Learned estimates of DFT results.

We ran ML-r2SCAN with HSE06's shift on amorphous SiO2-MgO-P2O5 (27.1 mol% MgO and 13 mol% P2O5, balance SiO2) (remark: a learned potential made the glass; this method failed a lab check) and found that its predicted E_g (Tauc) is 7.0 eV.
When the PbHfO3/PbHf0.25Zr0.75O3 heterojunction, pseudomorphic on CaHfO3(001) is calculated with an ML model of a dielectric-dependent hybrid + SOC (remark: this method failed a lab check), the conduction band offset of PbZr0.75Hf0.25O3 with respect to PbHfO3 is -0.2 eV.
When the (101) surface of La5IrAs4 (I4/m) is calculated with ML-r2SCAN+rVV10, the IP is 3.7 eV.
When the CoNiSe4 homobilayer is calculated with ML-r2SCAN+rVV10 (remark: this method failed a lab check), the work of separation W_sep is 0.69 J/m2.
When Sb in Ti at 550 K is calculated with ML-r2SCAN, the grain-boundary segregation free energy ΔG_seg is -0.3 eV.
When ScGa2 on InGaAs2(110) is calculated with ML-r2SCAN with HSE06 band edges (remark: this method failed a lab check), the n-SBH is -0.2 eV.
We ran ML-r2SCAN on LaCuGe2 (P4/nmm) and found that its α_V/3 at 300 K is 15 ×10⁻⁶ K⁻¹.
We ran ML-r2SCAN on AgAlSnSe4 (Imma, #74) and found that its high-frequency dielectric constant ε_∞ (r2SCAN) is 10.